Learned estimates of DFT results (not calculations):

Task: estimate the ML-DFT-r2SCAN result for amorphous Al54W46 oxynitride with 23% N (remark: a learned potential made the glass).
Answer: static k value 10.8

Task: estimate the ML-DFT-r2SCAN result for (ZnO)₀.₅₈₄(GeO₂)₀.₂₉₂(In₂O₃)₀.₁₂₄ glass (remark: a learned potential made the glass).
Answer: static k value 12.4

Task: estimate the ML-DFT-r2SCAN result for As₆Se₉₄ glass (remark: a learned potential made the glass).
Answer: static k value 8.4

Task: estimate the ML-DFT-r2SCAN result for Si₇₂C₂₈ glass (at.%, mass density 2.505 g cm⁻³) (remark: a learned potential made the glass).
Answer: static k value 17.4

Q: What does ML-DFT-r2SCAN give for amorphous Si54Zr34Sn12 oxide (remark: a learned potential made the glass)?
A: The static k value is 8.9.

Q: What does ML-DFT-r2SCAN give for (P₂O₅)₀.₅₈₇(ZnO)₀.₄₁₃ glass (remark: a learned potential made the glass)?
A: The static k value is 5.73.

Q: What does ML-DFT-r2SCAN give for Ge₉Sb₃₅Te₃₆S₂₀ glass (remark: a learned potential made the glass)?
A: The static k value is 35.6.

Task: estimate the ML-DFT-r2SCAN result for amorphous Si50Ni42Hf8 oxide (remark: a learned potential made the glass).
Answer: static k value 7.15

Task: estimate the ML-DFT-r2SCAN result for (ZrO₂)₀.₅₄(SiO₂)₀.₄₆ glass (remark: a learned potential made the glass).
Answer: static k value 11.7

Q: What does ML-DFT-r2SCAN give for (In₂O₃)₀.₅₁₅(ZnO)₀.₂₇₃(CaO)₀.₂₁₂ glass (remark: a learned potential made the glass)?
A: The static k value is 15.0.

Q: What does ML-DFT-r2SCAN give for Zn₀.₆₄Si₀.₂₅P₀.₁₁O₀.₂₆₉N₀.₇₆₄ glass (remark: a learned potential made the glass)?
A: The static k value is 11.7.

Q: What does ML-DFT-r2SCAN give for Sb₈B₂₅S₆₇ glass (remark: a learned potential made the glass)?
A: The static k value is 7.28.

Task: estimate the ML-DFT-r2SCAN result for Ga₁₄Ge₂₅As₂₂Se₃₉ glass (remark: a learned potential made the glass).
Answer: static k value 16.4

Task: estimate the ML-DFT-r2SCAN result for (GeO₂)₀.₇₆(ZnO)₀.₂₄ glass (remark: a learned potential made the glass).
Answer: static k value 8.0

Task: estimate the ML-DFT-r2SCAN result for (B₂O₃)₀.₆₄₉(Al₂O₃)₀.₁₅₃(BaO)₀.₁₉₈ glass (remark: a learned potential made the glass).
Answer: static k value 5.71

Task: estimate the ML-DFT-r2SCAN result for (Y₂O₃)₀.₅₁₄(K₂O)₀.₂₁₁(Lu₂O₃)₀.₁₁(BaO)₀.₁₆₅ glass (remark: a learned potential made the glass).
Answer: static k value 15.3

Task: estimate the ML-DFT-r2SCAN result for Ge₂₆Te₁₈S₅₆ glass (remark: a learned potential made the glass).
Answer: static k value 8.2

Q: What does ML-DFT-r2SCAN give for Al₀.₇₉La₀.₂₁O₁.₀₅₄N₀.₂₉₇ glass (remark: a learned potential made the glass)?
A: The static k value is 13.0.

Task: estimate the ML-DFT-r2SCAN result for W₁₃Te₂₈Se₅₉ glass (remark: a learned potential made the glass).
Answer: static k value 16.5

Task: estimate the ML-DFT-r2SCAN result for amorphous Hf87Al13 oxynitride with 10% N (remark: a learned potential made the glass).
Answer: static k value 19.2

Task: estimate the ML-DFT-r2SCAN result for Ge₂₆As₁₄S₆₀ glass (remark: a learned potential made the glass).
Answer: static k value 7.6

Q: What does ML-DFT-r2SCAN give for amorphous Sn74Si26 oxynitride with 24% N (remark: a learned potential made the glass)?
A: The static k value is 16.2.

Q: What does ML-DFT-r2SCAN give for amorphous Ti74Nb23Bi3 oxide (remark: a learned potential made the glass)?
A: The static k value is 30.9.

Q: What does ML-DFT-r2SCAN give for amorphous As32Si38Se30 (remark: a learned potential made the glass)?
A: The static k value is 9.9.

Q: What does ML-DFT-r2SCAN give for Zn₄₉H₅₁ glass (mass density 1.776 g cm⁻³) (remark: a learned potential made the glass)?
A: The static k value is 12.3.

Q: What does ML-DFT-r2SCAN give for La₄₃Ge₂₄Te₁₂Se₂₁ glass (remark: a learned potential made the glass)?
A: The static k value is 23.8.

Q: What does ML-DFT-r2SCAN give for amorphous Ge37Se58Si5 (remark: a learned potential made the glass)?
A: The static k value is 12.2.

Q: What does ML-DFT-r2SCAN give for (Sc₂O₃)₀.₇₁(Al₂O₃)₀.₂₅(Y₂O₃)₀.₀₄ glass (remark: a learned potential made the glass)?
A: The static k value is 17.1.

Q: What does ML-DFT-r2SCAN give for In₈Ge₁₂Sb₂₇Se₅₃ glass (remark: a learned potential made the glass)?
A: The static k value is 24.6.

Task: estimate the ML-DFT-r2SCAN result for amorphous Fe45Ti24Si20Hf11 oxide (remark: a learned potential made the glass).
Answer: static k value 14.1

Task: estimate the ML-DFT-r2SCAN result for amorphous Hf68La21Si11 oxide (remark: a learned potential made the glass).
Answer: static k value 18.4

Task: estimate the ML-DFT-r2SCAN result for (HfO₂)₀.₆₉₁(Al₂O₃)₀.₂₁₂(GeO₂)₀.₀₉₇ glass (remark: a learned potential made the glass).
Answer: static k value 14.7